Neural-network predictions

ML-PBEsol+U gives Y₂NiRuO₆ (#85) a static k value of 20.1.

ML-hybrid DFT (HSE06) predicts that ZrSnO₃ (#55) has a static k value of 57.2.

ML-r2SCANh predicts that RbMnB₆MoO₁₆ (#148) has a static k value of 10.3.

ML-DFT (r2SCAN) predicts that strontium hexafluorotitanate (SrTiF₆) (#148) has a static k value of 6.6.

ML-DFT (r2SCAN) gives KNaGdNbO₅ (#129) a static k value of 13.5.

ML-DFT (r2SCAN) predicts that Ca₃Te₄O₁₁ (#2) has a static k value of 14.0.

ML-DFT (r2SCAN) predicts that BaAl₄S₇ (#31) has a static k value of 11.8.

ML-DFT (r2SCAN) predicts that TlLu2F7 (Cmmm) has a static k value of 13.4.

ML-r2SCAN+U and HSE06 gives Ca₂MnMo₃IrO₁₁ (#43) a static k value of 17.7.

ML-r2SCAN, with HSE06's ε∞ predicts that UNbO₄ (#60) has a static k value of 29.7.

ML-r2SCAN+U and HSE06 predicts that W₈Sb₁₆O₄₇S (#1) has a static k value of 32.5.

ML-DFT (r2SCAN) predicts that MgZn2O3 (Cc) has a static k value of 7.5.